Task: estimate the ML-r2SCAN+rVV10 result for the (10-14) surface of Sr4PbTe5 [R-3m].
Answer: surface energy 0.4 J/m²

Q: What does ML-r2SCAN+rVV10 give for Zn0.65Ta0.18In0.17O1.35 glass (remark: a learned potential made the glass)?
A: The Young's modulus is 97 GPa.

Q: What does ML-DFT-r2SCAN give for amorphous Si43Al25Lu26Sr6 oxynitride with 44% N (remark: a learned potential made the glass)?
A: The static dielectric constant is 11.

Task: estimate the ML-DFT-r2SCAN result for NaSbF4 [Ama2].
Answer: electronic permittivity by r2SCAN 2.4